Rough figures, taken from calculations and perturbed at random

When La on the Hf site paired with Sr in place of one Hf atom in HfZrO4 [Pc] (an ordered alloy) is calculated with approximate HSE06 (remark: the host may rearrange around La_Hf–Sr_Hf(-1)), the complex binding energy, La_Hf(-1) + Sr_Hf(0) → La_Hf–Sr_Hf(-1) is 0.44 eV.

We ran approximate HSE06 on a Mg_Al substitution in α-Al2O3 and found that its transition level above valence band (0/-1) is 0.63 eV.